According to ML-r²SCAN, ScMgPt4Al2 (space group R-3m) has a states at the Fermi level of 0.338 per eV per atom. According to ML-r²SCAN, VCu2Ni (space group Cmce) has a states at the Fermi level of 0.566 per eV per atom.